Estimates, from a fitted model

Columns: ML-estimated volume per atom [Å³ per atom]; ML-estimated highest phonon frequency [cm⁻¹]; ML-estimated linear thermal expansion coefficient [10⁻⁶ K⁻¹]
IO10P3Sn3, 16.82 1138 17.1
Mg2Pd2SF18, 12.98 803 20.9
HfZn, 18.08 167 10.9
Sn2H12C4F2O, 11.24 3023 27.8
BNa2Pd3, 15.65 578 18.9
P-1 Nb2CoF12, 13.90 740 22.4
As4Ni3O14Rb2, 14.26 947 14.4
C12H20Cl8F2Ni3O2, 12.65 3203 26.6
KC5O4NH8, 9.73 2969 27.8
HgPbS4Sr, 25.7 347 15.1
CuH4MgN4O10, 11.22 2557 24.1
H6IKO4SSi6, 17.60 2316 20.9
AsEuKO4, 15.53 797 15.3
FePH4N1.95Nb0.05O4, 9.46 3035 14.6
As2Co2EuO8, 12.77 898 8.0
MgO12TeZn2, 14.19 976 12.0
Rb2CoSiO4, 16.49 951 15.2
B5CaK2O12V, 12.90 1462 15.0
Cs2MgO7P2, 16.58 1134 20.8
C2/c Br2H2O7Sr, 13.74 1576 31.7
Pd2Au, 15.42 192 12.5
YBe2In5O11, 11.79 855 8.7
Ca7Fe6NiF34, 13.80 634 11.7
SrH3PCO7, 10.56 2913 20.3